Estimates, from a fitted model

# ML-estimated shear modulus [GPa]; ML-estimated energy of formation [eV/atom]
Mg$_{2.97}$Hg$_{0.03}$Sb$_{0.995}$Bi$_{0.995}$Te$_{0.01}$ | 15 -0.42
Al$_{2}$Mn$_{3}$Ge$_{3}$O$_{12}$ garnet | 80 -2.43
Sr2O3 | 42 -2.53
Li$_{2}$Au$_{29}$ | 29 -0.03
Ga$_{3}$La$_{11}$O$_{25}$SrY$_{2}$ | 51 -3.50
Zn3Bi2 | 15 -0.02
Ta8N (P42/mnm) | 90 -0.32
Sc$_{2}$NbTaV$_{6}$O$_{23}$ | 31 -2.71
CeCu2Si0.33Ge1.67 (I4/mmm) | 56 -0.56
Al$_{0.8}$Co$_{6.32}$W$_{0.8448}$Ti$_{0.0352}$ (#221) | 100 -0.09
Mg$_{3}$Al$_{2}$Ge$_{3}$O$_{12}$ | 90 -2.75
Ru$_{2}$B | 120 -0.15
Na$_{3}$MgAs$_{2}$F$_{15}$ | 15 -2.74
Ge$_{0.04}$Si$_{0.96}$C | 190 -0.35
KC$_{3}$ | 13 0.11
Mg2Si0.49Sn0.46Zn0.04Bi0.01 | 39 -0.24
CaLa$_{3}$H$_{2}$Au$_{3}$O$_{11}$ | 42 -2.07
Nb$_{4}$Ag$_{2}$S$_{2}$O$_{15}$ | 36 -2.06
B$_{2}$Mn$_{2}$N | 140 -0.52
Te$_{0.99}$Se$_{0.01}$ | 16 -0.02
Tb$_{2}$Ti$_{3}$Cu$_{9}$P$_{7}$ | 68 -0.77
CaNd$_{2}$Al$_{4}$NiO$_{11}$ | 110 -3.32
Ti$_{2}$SiC | 120 -0.85
BH$_{9}$C$_{2}$N | 6.2 -0.25